crystal	space group	theory	ionization energy [eV]
Tl₂AgSbCl₆(111) slab	#225	ML-DFT-r2SCAN	5.85